Estimated by a model fitted to DFT

{"formula": "C (carbon)", "sg": "Fd-3m, No. 227", "case": "selenium-vacancy complex (Se_C–V_C)", "xc": "estimated HSE06", "remark": "shallow levels aren't counted", "transition level above valence band (0/-1) [eV]": 3.37}
{"formula": "diamond cubic silicon", "sg": "Fd-3m, No. 227", "case": "pair made of the silicon self-interstitial and interstitial vanadium", "xc": "ML-predicted HSE06", "remark": "shallow levels aren't counted", "transition level above valence band (0/-1) [eV]": 1.1}
{"formula": "monoclinic hafnium oxide", "sg": "P21/c, No. 14", "case": "pair made of a phosphorus dopant on an oxygen site and a silicon dopant on a hafnium site (P_O–Si_Hf)", "xc": "estimated HSE06", "remark": "shallow levels aren't counted", "transition level above valence band (-1/-3) [eV]": 5.56}
{"formula": "bixbyite indium oxide", "sg": "Ia-3, No. 206", "case": "pair made of a barium dopant on an indium site and a beryllium dopant on an indium site (Ba_In–Be_In)", "xc": "ML-predicted HSE06", "remark": "shallow levels aren't counted", "transition level above valence band (0/-1) [eV]": 1.56}
{"formula": "diamond-cubic germanium", "case": "pair made of aluminum at a substitutional site and interstitial iron (Al_Ge–Fe_i)", "xc": "estimated HSE06", "remark": "shallow levels aren't counted", "transition level above valence band (+1/0) [eV]": 0.04}
{"formula": "zinc-blende SiGe", "sg": "F-43m, No. 216", "case": "pair made of an arsenic dopant on a silicon site and a vanadium dopant on a germanium site, ordered alloy structure", "xc": "surrogate HSE06", "remark": "shallow levels aren't counted", "transition level above valence band (+2/0) [eV]": 0.08}
{"formula": "zinc-blende gallium arsenide", "case": "pair made of a copper dopant on a gallium site and a niobium dopant on a gallium site (Cu_Ga–Nb_Ga)", "xc": "ML-HSE06", "remark": "shallow levels aren't counted", "transition level above valence band (0/-1) [eV]": 0.82}
{"formula": "4H-SiC", "sg": "P63mc", "case": "vacancy of Si next to interstitial vanadium (V, which isn't a vacancy)", "xc": "estimated HSE06", "remark": "shallow levels aren't counted", "transition level above valence band (0/-1) [eV]": 1.87}
{"formula": "monoclinic zirconia", "case": "pair made of a germanium dopant on a zirconium site and a tungsten dopant on a zirconium site (Ge_Zr–W_Zr)", "xc": "ML-predicted HSE06", "remark": "shallow levels aren't counted", "transition level above valence band (+1/-1) [eV]": 3.55}
{"formula": "hexagonal lanthanum oxide", "case": "pair made of a carbon dopant on a lanthanum site and a titanium dopant on a lanthanum site (C_La–Ti_La)", "xc": "ML-estimated HSE06", "remark": "shallow levels aren't counted", "transition level above valence band (+2/+1) [eV]": 3.85}
{"formula": "cubic scandium oxide", "case": "pair made of an yttrium dopant on a scandium site and an oxygen vacancy (Y_Sc–V_O)", "xc": "ML-estimated HSE06", "remark": "shallow levels aren't counted", "transition level above valence band (+2/+1) [eV]": 3.41}
{"formula": "rock-salt magnesium oxide", "case": "pair made of interstitial hydrogen and interstitial lithium (H_i–Li_i)", "xc": "ML-estimated HSE06", "remark": "shallow levels aren't counted", "transition level above valence band (+2/0) [eV]": 4.29}